Machine-learning estimates, not calculations

Compound	Functional	Remark	Work of separation [J/m²]
AgMg(110) on Al-ended LiAlO2(101) (γ-LiAlO2 structure)	ML-predicted r2SCAN+rVV10	this method failed a lab check: a work of adhesion's change between two substrates	1.58
P-31m Ta2N(10-10) on Pm-3m MgPd(110)	ML-predicted r2SCAN+rVV10	-	2.8
film of InGaSb2(100) [P-4m2] [zincblende (110)] on Zn2SnO4(100) [Imma] [spinel (110)]	ML-predicted r2SCAN+rVV10	-	1.24
film of AuZn(111) [Pm-3m] on LuS(100) [Fm-3m]	ML-predicted r2SCAN+rVV10	-	1.84
Fm-3m MgO(100) on I-42d AgAlTe2(110)	ML-predicted r2SCAN+rVV10	-	0.35
film of Ir2P(111) [Fm-3m] on Pt2Si(112) [I4/mmm]	ML-predicted r2SCAN+rVV10	-	3.19
film of ScB2(0001) [P6/mmm] on Zr3Te(110) [I-4]	ML-predicted r2SCAN+rVV10	-	7.52
film of GdSb(100) [Fm-3m] on LaTe(100) [Fm-3m]	ML-predicted r2SCAN+rVV10	-	1.47
film of Pt(100) [Fm-3m] on MoO2(001) [P42/mnm]	ML-predicted r2SCAN+rVV10	-	2.2
C54-structured TiSi2(010) with a CuPd(110) overlayer	ML-predicted r2SCAN+rVV10	this method has passed no lab check, and failed one on pairs that react	3.65
Fm-3m Co2FeSi(100) on C2/m Gd3BiO3(100)	ML-predicted r2SCAN+rVV10	this method failed a lab check: work of separation	2.23
film of RuAl(111) [Pm-3m] on Tm2O2S(0001) [P-3m1]	ML-predicted r2SCAN+rVV10	this method failed a lab check: work of separation	1.99